crystal, method, remark, density (d) [g/cm3]
amorphous Zn38Ga36As26 oxide, ML-r2SCAN+rVV10, a learned potential made the glass, 5.0
amorphous Zr50Hf30Ta20 oxide, ML-r2SCAN+rVV10, a learned potential made the glass, 7.2
non-crystalline Si13S87 (at.%), ML-r2SCAN+rVV10, a learned potential made the glass, 2.0
non-crystalline (ZrO2)0.66(PbO)0.34, ML-r2SCAN+rVV10, a learned potential made the glass, 6.4
non-crystalline Si52B44P4 (at.%), ML-r²SCAN, a learned potential made the glass, 4.1
non-crystalline (SiO2)0.742(Al2O3)0.22(La2O3)0.038, ML-r2SCAN+rVV10, a learned potential made the glass, 2.7
amorphous Hf52As29Zn19 oxide, ML-r2SCAN+rVV10, a learned potential made the glass, 7.2
amorphous Ti95Ni5 oxynitride with 8% N, ML-r2SCAN+rVV10, a learned potential made the glass, 4.1
amorphous Sb17Ag18Se65, ML-r2SCAN+rVV10, a learned potential made the glass, 5.7
amorphous W63Ta24Zr13 oxide, ML-r2SCAN+rVV10, a learned potential made the glass, 5.8
non-crystalline (Ta2O5)0.399(ZnO)0.601, ML-r2SCAN+rVV10, a learned potential made the glass, 7.2
non-crystalline (Ta2O5)0.71(B2O3)0.24(Al2O3)0.05, ML-r2SCAN+rVV10, a learned potential made the glass, 6.3
non-crystalline Zr0.41Al0.35Hf0.24O1.132N0.462, ML-r2SCAN+rVV10, a learned potential made the glass, 6.0
amorphous Al57Si43 oxynitride with 5% N, ML-r2SCAN+rVV10, a learned potential made the glass, 2.8
non-crystalline Ge10Te8Se82 (at.%), ML-r2SCAN+rVV10, a learned potential made the glass, 4.3
non-crystalline Si0.7Al0.3O1.3N0.367, ML-r2SCAN+rVV10, a learned potential made the glass, 2.7
non-crystalline Te3Se23S74 (at.%), ML-r2SCAN+rVV10, a learned potential made the glass, 2.6
non-crystalline Mg0.58Ta0.42O0.902N0.486, ML-r2SCAN+rVV10, a learned potential made the glass, 6.4
non-crystalline In21Te54Se14S11 (at.%), ML-r2SCAN+rVV10, a learned potential made the glass, 5.5
non-crystalline (Ga2O3)0.75(SnO2)0.214(Na2O)0.036, ML-r2SCAN+rVV10, a learned potential made the glass, 5.4
non-crystalline (TeO2)0.59(SiO2)0.16(ZrO2)0.15(ZnO)0.1, ML-r2SCAN+rVV10, a learned potential made the glass, 5.0
94.7SiO2-5.3Ta2O5 glass (mol%), ML-r2SCAN+rVV10, a learned potential made the glass, 2.7
non-crystalline (WO3)0.907(In2O3)0.06(Al2O3)0.033, ML-r2SCAN+rVV10, a learned potential made the glass, 5.4
amorphous Zr73Mo18Si9, ML-r²SCAN, a learned potential made the glass, 6.9
non-crystalline (HfO2)0.814(ZrO2)0.155(Al2O3)0.031, ML-r2SCAN+rVV10, a learned potential made the glass, 8.6
amorphous Si34Te26Se40, ML-r2SCAN+rVV10, a learned potential made the glass, 3.7
non-crystalline (ZnO)0.62(In2O3)0.266(WO3)0.114, ML-r2SCAN+rVV10, a learned potential made the glass, 6.5
non-crystalline Ga10Te73Se17 (at.%), ML-r2SCAN+rVV10, a learned potential made the glass, 5.5
a-Co90B6P4 (at.%), ML-r²SCAN, a learned potential made the glass, 8.6
non-crystalline Ge36Te18S46 (at.%), ML-r2SCAN+rVV10, a learned potential made the glass, 3.7
non-crystalline Si0.84La0.16O1.373N0.365, ML-r2SCAN+rVV10, a learned potential made the glass, 3.2
amorphous Ta71La29 oxide, ML-r2SCAN+rVV10, a learned potential made the glass, 7.4